Estimates from a network trained on simulations (not first-principles results)

Crystal & Space group & Method & Remark & Result \\
\hline
amorphous Dy0.8Tm0.2O1.09N0.27 on 4H-SiC & - & ML-r²SCAN with hybrid band edges & a learned potential made the glass; this method failed a lab check; 4f levels left out & conduction band offset Ec(Dy0.8Tm0.2O1.09N0.27) − Ec(4H-SiC) -0.22 eV \\
junction between PbZr0.25Ti0.75O3 and Ba0.5Pb0.5TiO3, coherently strained to (001)-oriented LaScO3 & - & an ML model of a dielectric-dependent hybrid+SOC & this method failed a lab check & conduction band offset Ec(Ba0.5Pb0.5TiO3) − Ec(PbZr0.25Ti0.75O3) -0.04 eV \\
Al2Ir4Zr3 & #189 & ML-r2SCAN & - & plasma frequency 3.19 eV \\
Ga7P8Sc & #216 & ML-r2SCAN & - & estimated E_gap 1.73 eV \\